barium in silver at 400 K was studied in ML-r²SCAN, where its free energy of segregation to grain boundaries equals -1.46 eV.

Within ML-r²SCAN+rVV10 with HSE06 band edges, the Ag vacancy (V_Ag) in NpAgKS3 (#63) (remark: further charges may be stable) is found to have a transition level above valence band (0/-1) of 0.41 eV.

the In(101)/single-layer h-BN junction was studied in ML-r²SCAN+rVV10 with HSE06 band edges (remark: this method failed a lab check), where its electron barrier equals 2.52 eV.

Within ML-r²SCAN, Ba8Sb3N (#21) is found to have a bulk modulus of 18.5 GPa.

Within ML-r²SCAN, Fe5ZrGe (#129) is found to have a plasma frequency of 3.36 eV.

Antisite S on the Zn sublattice (S_Zn) in Zn2K4Si2TeS9 (#115) (at the chemical potential limit most favorable to the defect) was studied in ML-r²SCAN with HSE06 band edges (remark: further charges may be stable), where its formation energy with Fermi level in mid gap equals 1.13 eV.

Within ML-r²SCAN, an isolated Si solute atom in body-centered cubic Al is found to have a heat of solution from its element of 0.73 eV.

Within ML-r²SCAN+rVV10, TaGe2Se6 (#146) is found to have a plasma frequency of 1.74 eV.

the β-Ga1.25Al0.75O3/β-In0.25Al0.75GaO3 interface, strained to β-In0.25Ga1.75O3 (−201) was studied in an ML model of a dielectric-dependent hybrid + SOC (remark: this method failed a lab check), where its hole barrier from the first layer into the second equals -0.09 eV.

Within ML-r²SCAN+rVV10 with HSE06 band edges, SiC(110) (zinc blende structure) covered by Pd(111) is found to have an electron barrier of 0.89 eV.

Within ML-r²SCAN, a (001) slab of IrLaAsO (#129) is found to have a surface energy of 1.11 J/m².

Ni substituting for As (Ni_As) in BiIr2Ti2As (#6) was studied in ML-DD-RSH-CAM (remark: further charges may be stable), where its transition level above valence band (+1/0) equals 0.09 eV.

Li3GeBO5 (Pna21) was studied in ML-r²SCAN, without spin-orbit coupling, over all directions, where its mean electron effective mass equals 0.60 electron masses.

Mg on Li's site in LiMgPO4 (P21/c) (in the growth that favours it most) was studied in ML-r²SCAN with HSE06 band edges (remark: further charges may be stable), where its formation energy with Fermi level in mid gap equals 0.32 eV.

Within ML-r²SCAN, LaPt5 on BeTe(110) is found to have an interface energy of 0.38 J/m².

Within ML-r²SCAN, Ga5Ba6O (#167) is found to have an estimated band gap of 0.00 eV.

CH3NH3TlGe2Cl6 (P1) was studied in ML-r²SCAN+rVV10, where its shear modulus equals 4.9 GPa.

Within ML-r²SCAN, Nb2PuAg3O8 (#164) is found to have a mean electron effective mass of 0.74 electron masses.

Ba3AlSb3 (P1) was studied in ML-r²SCAN, where its formation energy equals -1.09 eV per atom.

KCl(001) (rock salt structure) covered by Ir(001) was studied in ML-r²SCAN+rVV10 with HSE06 band edges, where its electron barrier equals 3.19 eV.

A (01-15) slab of ZnRa2TeO6 (#166) was studied in ML-r²SCAN, where its ionization potential equals 4.74 eV.

Hf3Ta7TlC9Sb (P-6m2) was studied in ML-r²SCAN, where its estimated band gap equals 0.00 eV.

Within ML-r²SCAN+rVV10, amorphous tin-germanium-tellurium (32 at.% Sn, 18 at.% Ge and 50 at.% Te) (remark: a learned potential made the glass) is found to have a formation energy of -0.04 eV/atom.

Ca3Co2B2PtRh (P21/m) was studied in ML-r²SCAN, where its plasma frequency equals 2.29 eV.